ML-r²SCAN predicts that Ac2CuMo4O9 in I4/mmm has a G of 68 GPa.
ML-r²SCAN predicts that LiScC2N4(110) in Pbcn, No. 60 has an E_surf of 0.6 J m⁻².
ML-r2SCAN+rVV10 gives amorphous In70Ti30 oxide (remark: a learned potential made the glass) a formation energy of -2.3 eV/atom.
ML-RPBE gives VEuO4(213) in I41/amd, No. 141 a RPBE adsorption energy of C of 4.3 eV.